Estimates, from a fitted model

For each compound: ML-estimated Debye temperature [K]; ML-estimated bulk modulus [GPa]; ML-estimated melting point [K]; ML-estimated shear modulus μ [GPa]
Au0.01Zr0.99Pd2Sn: 212, 130, 1780, 36
LiFe2As2: 267, 58, 1203, 26
TmV2B: 384, 130, 1838, 68
FeH4C4O8 [Cmcm]: 354, 26, 535, 13
Mn2.66Co1.5Rh3.5B2: 373, 200, 1492, 90
CuAl5S8: 449, 90, 1465, 43
MnRu0.8Cu1.2Ge [Fm-3m]: 318, 140, 1277, 59
TiRu2: 372, 250, 1969, 77
Eu2Al3(PO)2: 358, 80, 1778, 51
SbAg3Ni2O6 [C2/m]: 310, 130, 1399, 40
NiRu2B: 427, 290, 1673, 120
Ti0.993Co0.007O2: 769, 210, 2079, 100
Cu2.98Ag0.02SbSe4: 237, 62, 890, 22
AlCo4As12: 406, 120, 1275, 78
DySb2Co3: 300, 110, 1572, 54
K3Si4Sn: 258, 23, 950, 13